{"compound": "CH4RaN6O4", "space_group": "P-1", "method": "ML-r2SCAN+rVV10 shifted to the HSE06 gap", "birefringence at 589 nm": 0.33}